Task: estimate the ML-PBEsol + spin-orbit coupling result for Sc2NSe (space group R-3m).
Answer: room-temperature resistivity 29.2 μΩ cm

Task: estimate the ML-r2SCAN+rVV10 result for P-3m1 Nd2O2S(0001) on Pm-3m RbCaF3(110) (remark: this method failed a lab check).
Answer: work of separation 1.08 J m-2

Task: estimate the ML model of a dielectric-dependent hybrid + spin-orbit coupling result for the junction between PbTiO3 and BaTiO3, strained to BiScO3 (001) (remark: this method failed a lab check).
Answer: barrier height for electrons going from PbTiO3 to BaTiO3 -0.05 eV

Task: estimate the ML-HSE06 on a learned potential's paths result for Mg vacancy hopping in SnMgCa2As2P4 (space group I-42d, #122) (ion charge: 2, path: the easiest).
Answer: activation energy for migration 0.94 eV

Task: estimate the ML-r2SCAN with HSE06's shift result for a-As54Sb39Te7 (remark: a learned potential made the glass; this method failed a lab check).
Answer: estimated Tauc band gap 0.35 eV

Task: estimate the ML-r2SCAN+U and HSE06 result for OsNa2Cl4 (space group Pbam, #55).
Answer: low-frequency dielectric constant 5.84

Q: What does ML-r2SCAN give for Ca2Sr2Ba2RbH5Te4 (space group C2/m, #12)?
A: The high-frequency dielectric constant ε∞ (r2SCAN) is 4.81.

Task: estimate the ML-HSE06 result for PtPdV2 (space group P4/mmm, #123).
Answer: estimated band gap 0.00 eV